Surrogate-model predictions

Zn-vacancy-assisted migration of Zn-site Ti in zinc telluride (ZnTe) [No. 216] (zinc-blende, q = -3) was studied in ML-estimated DFT-HSE06, where its migration barrier equals 1.54 eV.

Within ML-DFT-r2SCAN, Se-vacancy-assisted migration of Se-site Br in zinc selenide (ZnSe) [No. 216] (zinc-blende, q = +1) is found to have a migration barrier of 2.23 eV.

Within ML-predicted DFT-HSE06, interstitial Cu diffusion in zinc sulfide (ZnS) [No. 216] (zinc-blende, q = +2) is found to have a migration barrier of 0.59 eV.

Interstitial Ge diffusion in calcium fluoride (CaF2) [No. 225] (fluorite-type, q = -2) was studied in estimated DFT-r2SCAN, where its migration barrier equals 0.95 eV.